Estimated by a model fitted to DFT

| Crystal | Functional | Remark | Work of separation [J/m²] |
|---|---|---|---|
| YGa2 (10-11) on CoSn2 (100) | surrogate r2SCAN+rVV10 | - | 1.57 |
| Fm-3m Pt(111) on I4/mcm TlSe(100) | surrogate r2SCAN+rVV10 | this method failed a lab check: work of separation | 1.45 |
| NaErS2 (10-11) on CaMg2N2 (0001) | surrogate r2SCAN+rVV10 | - | 0.73 |
| Na (110) on Rh (111) | surrogate r2SCAN+rVV10 | - | 1.63 |
| RuAl (100) on TiAl3 (001) | surrogate r2SCAN+rVV10 | - | 5.61 |
| La (111)/LaScO3 (100) interface | surrogate r2SCAN+rVV10 | this method failed a lab check: a work of adhesion's change between two substrates | 1.56 |
| WP2 (010) on SeO2 (100) | surrogate r2SCAN+rVV10 | this method failed a lab check: work of separation | 0.56 |
| I4/m Ga2Te5(121) on Fm-3m MgO(100) | surrogate r2SCAN+rVV10 | - | 0.46 |